crystal; space group; theory; Δn at 589 nm
K2Ca6BiSb3; P-1; ML-r2SCAN+rVV10 shifted to the HSE06 gap; 0.29
AcGaWO6; P-31c; ML-r2SCAN shifted to the HSE06 gap; 0.038
rubidium potassium actinium iodide (RbK2AcI6); R3, rhombohedral; ML-r2SCAN+rVV10 shifted to the HSE06 gap; 0.0060
Na3Si38Te3As11; P-1, triclinic; ML-r2SCAN+rVV10 shifted to the HSE06 gap; 0.28
Cs6K2Rb3Tl9Se10; P-1, triclinic; an ML model of an independent-particle absorption spectrum (r2SCAN, shifted to HSE06's gap); 0.28
NaIn(PO4)F; C2/c, monoclinic; ML-r2SCAN shifted to the HSE06 gap; 0.0222
TiUCl3; Cmcm; ML-r2SCAN shifted to the HSE06 gap; 0.92
C3H10Cu2N14; P-1, triclinic; ML-r2SCAN+rVV10 shifted to the HSE06 gap; 0.67
BaRa3Sr4P4O2; P-1; ML-r2SCAN+rVV10 shifted to the HSE06 gap; 0.221
RbNa(BF4)2; P21/c, monoclinic; ML-r2SCAN shifted to the HSE06 gap; 0.0026
Ti3Pa(AlO3)4; P1, triclinic; ML-r2SCAN+U shifted to the HSE06 gap; 0.44
radium selenide (Ra2Se9); C2/c, monoclinic; ML-r2SCAN+rVV10 shifted to the HSE06 gap; 0.99
Ba4GeP4; P42/nmc, tetragonal; ML-r2SCAN+rVV10 shifted to the HSE06 gap; 0.129
rubidium silver zinc selenide (RbAgZnSe2); Cmme, orthorhombic; ML-r2SCAN+rVV10 shifted to the HSE06 gap; 0.112
BaLu2F8; C2/m; ML-r2SCAN shifted to the HSE06 gap; 0.0165
lithium strontium magnesium arsenide (Li2Sr3Mg2As4); P-3m1, trigonal; ML-r2SCAN shifted to the HSE06 gap + spin-orbit coupling; 0.142